## Th2Cu2In (Cmmm)
ML-r2SCAN results
mean sound speed: 1.97 km/s